# Machine-learning estimates for known or invented materials

ML-r²SCAN+rVV10 and r²SCAN gives In2Po3Sb2SeS4 (P21/c, no. 14) a hole polaron effective mass of 0.63 m_0.